At the ML-r2SCAN with HSE06 band edges level, Ho on Sn's site in CaSnF6 in R-3 (remark: further charges may be stable; 4f levels left out) shows a (+1/0) charge transition level above the VBM of 1.6 eV. At the ML-r2SCAN+rVV10 with HSE06 band edges level, indium on the sulfur site in AgCd2InS4 in Pmn21, #31 (remark: further charges may be stable) shows a (+1/0) charge transition level above the VBM of 1.6 eV. At the ML-DD-RSH-CAM level, oxygen on the arsenic site in Hg3(BO3)As in P63/mmc, #194 (remark: further charges may be stable) shows a (+1/0) charge transition level above the VBM of 1.1 eV. According to ML-r2SCAN+rVV10 with HSE06 band edges, fluorine substituting for oxygen in ordered Mg0.25Zn0.75O in Pm-3m, #221 (remark: further charges may be stable) has a (+1/0) charge transition level above the VBM of 3.0 eV. At the ML-DD-RSH-CAM level, a bismuth monovacancy in Ba2CaBi2 in P-3m1, #164 (remark: further charges may be stable) shows a (+1/0) charge transition level above the VBM of 0.8 eV. At the ML-r2SCAN+rVV10 with HSE06 band edges level, interstitial Ga in Ca3Ga3As5 in R-3c (remark: further charges may be stable) shows a (+1/0) charge transition level above the VBM of 0.8 eV. According to ML-HSE06, yttrium substituting for cadmium in ordered Cd0.5Zn0.5S in Pna21, #33 (remark: further charges may be stable) has a (+1/0) charge transition level above the VBM of 2.7 eV. At the ML-HSE06 level, hydrogen substituting for selenium in ordered BaSe0.5S0.5 in R-3m, #166 (remark: further charges may be stable) shows a (+1/0) charge transition level above the VBM of 2.5 eV. According to ML-r2SCAN with HSE06 band edges, F on O's site in RbNa2BO3 in Pmmn (remark: further charges may be stable) has a (+1/0) charge transition level above the VBM of 4.1 eV. According to ML-r2SCAN with HSE06 band edges, erbium substituting for cadmium in Suzuki phase Na6CdCl8 (remark: further charges may be stable; 4f levels left out) has a (+1/0) charge transition level above the VBM of 4.5 eV. At the ML-HSE06 level, iron substituting for barium in BaPt2S3 in P41212, #92 (remark: further charges may be stable) shows a (+1/0) charge transition level above the VBM of 0.1 eV. At the ML-HSE06 level, oxygen substituting for nitrogen in C9H5N3 in P21/c, #14 (remark: further charges may be stable) shows a (+1/0) charge transition level above the VBM of 1.2 eV. According to ML-HSE06, an arsenic monovacancy in BeZnSn2As4 in I-4, #82 (remark: further charges may be stable) has a (+1/0) charge transition level above the VBM of 0.2 eV. At the ML-r2SCAN+rVV10 with HSE06 band edges level, phosphorus on the calcium site in CaPSe4 in C2/m, #12 (remark: further charges may be stable) shows a (+1/0) charge transition level above the VBM of 0.9 eV. At the ML-HSE06 level, cobalt substituting for cadmium in Na14Cd2O9 in P-3, #147 (remark: further charges may be stable) shows a (+1/0) charge transition level above the VBM of 1.7 eV. According to ML-DD-RSH-CAM, titanium on the calcium site in Ca6TiO8 in Fm-3m, #225 (remark: further charges may be stable) has a (+1/0) charge transition level above the VBM of 5.5 eV. At the ML-HSE06 level, a sulfur monovacancy in ThS2 (thorium disulfide) in Pnma, #62 (remark: further charges may be stable) shows a (+1/0) charge transition level above the VBM of 1.6 eV. According to ML-DD-RSH-CAM, niobium on the oxygen site in Ra2AmNbO6 in C2/c, #15 (remark: further charges may be stable) has a (+1/0) charge transition level above the VBM of 2.5 eV. According to ML-r2SCAN with HSE06 band edges, hydrogen at an interstitial site in NaVO2F2 in P21, #4 (remark: further charges may be stable) has a (+1/0) charge transition level above the VBM of 2.7 eV. According to ML-r2SCAN with HSE06 band edges, copper at an interstitial site in BaMg3O4 in P-1, #2 (remark: further charges may be stable) has a (+1/0) charge transition level above the VBM of 3.8 eV. At the ML-HSE06 level, In on Cd's site in CdSiAsP in Cc (remark: further charges may be stable) shows a (+1/0) charge transition level above the VBM of 1.8 eV. At the ML-r2SCAN with HSE06 band edges level, iron on the potassium site in K2NaFeO3 in P-1, #2 (remark: further charges may be stable) shows a (+1/0) charge transition level above the VBM of 2.9 eV. At the ML-r2SCAN with HSE06 band edges level, cobalt substituting for scandium in ordered Sc2Se0.5S2.5 in C2/m, #12 (remark: further charges may be stable) shows a (+1/0) charge transition level above the VBM of 0.3 eV. At the ML-HSE06 level, F on Te's site in Tl4ThTe4 in C2/m (remark: further charges may be stable) shows a (+1/0) charge transition level above the VBM of 1.3 eV. According to ML-r2SCAN+rVV10 with HSE06 band edges, iodine substituting for tellurium in Cs2Te3 in Cmc21, #36 (remark: further charges may be stable) has a (+1/0) charge transition level above the VBM of 0.7 eV. At the ML-r2SCAN with HSE06 band edges level, bromine substituting for oxygen in Hg3CrO6 in R3m, #160 (remark: further charges may be stable) shows a (+1/0) charge transition level above the VBM of 1.6 eV. At the ML-HSE06 level, aluminum substituting for magnesium in MgCd2Te3 in Cc, #9 (remark: further charges may be stable) shows a (+1/0) charge transition level above the VBM of 2.2 eV. At the ML-HSE06 level, gallium substituting for silicon in TiSi17N24 in Pm, #6 (remark: further charges may be stable) shows a (+1/0) charge transition level above the VBM of 0.0 eV. At the ML-r2SCAN with HSE06 band edges level, hydrogen at an interstitial site in Ag3AuTe2 in I4132, #214 (remark: further charges may be stable) shows a (+1/0) charge transition level above the VBM of 0.7 eV. At the ML-HSE06 level, a fluorine monovacancy in RbHgF2 in Pm, #6 (remark: further charges may be stable) shows a (+1/0) charge transition level above the VBM of 2.1 eV. At the ML-DD-RSH-CAM level, sulfur on the germanium site in GeS2 (germanium disulfide) in P21/c, #14 (remark: further charges may be stable) shows a (+1/0) charge transition level above the VBM of 1.7 eV. At the ML-r2SCAN with HSE06 band edges level, a gold monovacancy in BaCaAuBi in F-43m, #216 (remark: further charges may be stable) shows a (+1/0) charge transition level above the VBM of 0.5 eV.